A fitted model's guesses for known or invented materials

We ran ML-r2SCAN on monoclinic Ba3Zn2Sn2 [C2/m] and found that its reflectance at 550 nm is 44 %.

We ran ML-r2SCAN on monoclinic Mn9V2Cr6Tc3Rh16 [P2/m] and found that its N(E_F) is 0.7 per eV per atom.